crystal  theory  remark  result
ferroelectric orthorhombic ZrO$_2$(110) with a Ni$_3$Sn$_4$(001) overlayer  ML-r2SCAN+rVV10 with HSE06 band edges  this method failed a lab check  electron barrier 1.81 eV
Y$_2$Mg$_2$O$_5$ on 4H-SiC  ML-r2SCAN with hybrid band edges  a learned potential made the glass; this method failed a lab check  electron barrier -0.04 eV
Ru(0001)/BeO(10−10) stack  ML-r2SCAN+rVV10  this method failed a lab check  work of separation 0.91 J/m²
Ba0.5Sr0.5Ti0.5Ge0.5O3/NaTa0.75Nb0.25O3 on SrTiO3(001)  an ML model of a dielectric-dependent hybrid+SOC  this method failed a lab check  hole barrier from the first layer into the second 0.35 eV